ML estimates for real and hypothetical materials (not first-principles results).

ML-r2SCAN+D3 run on a-Te-Se-As-Sb (12 at.% Se, 7 at.% As and 5 at.% Sb, balance Te) (remark: a learned potential made the glass) finished: energy of formation (E_form) = 0.08 eV per atom
ML-DFT-r2SCAN run on TiPm4 in #58 finished: orientation-averaged linear expansion coefficient α(300 K) = 10.2 ×10⁻⁶ K⁻¹
ML-DFT-r2SCAN run on Ca2YMgTe4 in P2/m finished: ρ(300 K) = 43.7 μΩ·cm
ML-r2SCAN with HSE06 band edges run on ordered Sc0.25Al0.75N in #8, Zr_Al defect (remark: further charges may be stable) finished: acceptor ionization energy (−/0) = 4.70 eV
ML-DFT-r2SCAN run on SrAgInP2 in #156 finished: compression modulus = 62 GPa
ML-DFT-r2SCAN run on Ca(NH2)F in #25 finished: estimated band gap Eg = 4.04 eV
ML-DFT-r2SCAN run on LaY2TaO7 in #63, T = 300 K finished: lattice thermal conductivity without isotope scattering = 3.9 W/m·K
ML-DFT-r2SCAN run on MoCo3 in #194 (remark: without LO-TO splitting) finished: highest optical phonon frequency at Γ = 289 cm⁻¹
ML-r2SCAN+U run on lutetium titanate in #227 finished: compression modulus = 211 GPa
an ML model of a learned potential run on a-SiSrON (25.7 at.% Si, 17.1 at.% Sr, 34.3 at.% O and 22.9 at.% N) finished: density = 3.54 g/cm³
ML-r2SCAN+rVV10 with HSE06 band edges run on Sr2TiO4(001) with a Rh(001) overlayer finished: barrier height ΦBn = 0.82 eV
ML-DFT-r2SCAN run on ZrRh4ZnSi2 in #166 finished: plasma frequency ωp = 4.13 eV
ML-r2SCAN with HSE06 band edges run on Pd2Ga on InAlP2(110) (remark: this method failed a lab check) finished: barrier height ΦBn = 1.18 eV
ML-r2SCAN+rVV10 run on (H3O)4HfRuF12 in #14 finished: hole effective mass mh* = 40 mₑ
ML-r2SCAN with HSE06's shift run on amorphous Al69B31 oxynitride with 38% N (remark: a learned potential made the glass; this method failed a lab check) finished: estimated Tauc gap = 5.00 eV
ML-r2SCAN+rVV10 run on K3LaBi2S6 in #9 finished: estimated band gap Eg = 2.38 eV